Task: estimate the ML-r2SCAN result for Ca3S12Sc4Zn3 [P2_1].
Answer: shear modulus 34 GPa

Task: estimate the ML-HSE06 result for Na2Mo6Se3Te3 [P4/mmm].
Answer: estimated band gap 0.0 eV

Task: estimate the ML-r2SCAN result for AgO3Se [C2/m].
Answer: estimated band gap 0.4 eV

Task: estimate the ML-r2SCAN result for ordered LaMg0.5Zn0.5CuN2 [P6_3mc].
Answer: static dielectric constant 25

Task: estimate the ML-r2SCAN result for a-Al23Ga18Si59 (remark: a learned potential made the glass).
Answer: static dielectric constant 16

Q: What does ML-r2SCAN give for Fe5Gd3O12 [Ia-3d]?
A: The mean linear thermal expansion at 300 K is 8 ppm/K.

Q: What does ML-r2SCAN+rVV10 give for a neutral Se vacancy in Sn5Hg2Te3Se14 [Pbcm] (Se-rich)?
A: The formation energy is 0.6 eV.

Q: What does ML-r2SCAN+rVV10 give for the (110) surface of Cs2HgCd2Te4 [Ibam]?
A: The surface energy is 0.3 J/m².

Q: What does ML-r2SCAN+U give for the (3 3 1) facet of cubic potassium hexafluoromanganate(IV) (from the bulk band edges)?
A: The ionization potential is 9.1 eV.

Q: What does ML-r2SCAN with HSE06's shift give for a-La0.96Si0.04O1.52 (remark: a learned potential made the glass; this method failed a lab check)?
A: The estimated Tauc gap is 4.9 eV.

Task: estimate the ML-r2SCAN result for LaYZn3Ga3 [I41/a].
Answer: plasma frequency 3.6 eV

Q: What does ML-HSE06 give for substitutional Al on the Si site (Al_Si) in AgGaS4Si [I-4] (remark: further charges may be stable)?
A: The transition level above valence band (+1/0) is 0.1 eV.

Q: What does ML-HSE06 give for a-Si0.74Ta0.14Al0.12OxNy (N/(N+O) = 0.3) (remark: a learned potential made the glass)?
A: The estimated gap with tail states is 3.6 eV.

Task: estimate the ML-r2SCAN result for the (11-20) surface of Ba2ZnWO6 [P-3m1].
Answer: surface energy 0.8 J/m²

Q: What does ML-r2SCAN+rVV10 give for a-B0.55Ba0.22Si0.23O1.505 (remark: a learned potential made the glass)?
A: The density is 3.2 g/cm³.

Task: estimate the ML-r2SCAN result for largely disordered AuTi on amorphous HfO2 with 2 O/nm² between them (remark: a learned potential made the glass; this method failed a lab check).
Answer: effective work function 3.9 eV

Task: estimate the ML-r2SCAN result for the (0 1 0) facet of Ca3Ge2Li4N6 [C2/m].
Answer: ionization potential 3.5 eV

Task: estimate the ML-HSE06 result for Al4Co3PtTe6V2 [I4/mmm].
Answer: estimated band gap 0.0 eV

Task: estimate the ML-r2SCAN result for the (01-12) surface of Ti2W2C3 [R-3m].
Answer: surface energy 2.5 J/m²

Task: estimate the ML-r2SCAN result for AgAl6AuHf3Ta3 [P-6m2].
Answer: plasma frequency 2.7 eV

Q: What does ML-r2SCAN give for Bi2O11Si2Sr2 [P-1]?
A: The bulk modulus is 89 GPa.

Task: estimate the ML-r2SCAN+rVV10 result for AlInN2(100) [wurtzite (11-20)] grown on Si(100) (remark: this method failed a lab check).
Answer: work of separation 2.6 J/m²

Q: What does ML-r2SCANh give for As8Sn3 [I2_13]?
A: The electronic permittivity is 14.

Q: What does ML-r2SCAN, quasi-harmonic to first order give for Cr12NbSi10Tm [P4/nmm]?
A: The mean linear thermal expansion at 300 K by r2SCAN is 9 10⁻⁶/K.